Formula	Symmetry	Method	Fermi-surface rms average of v_F [×10⁵ m/s]
Ti2Pd21B6	Fm-3m, no. 225	ML-r2SCAN	3.47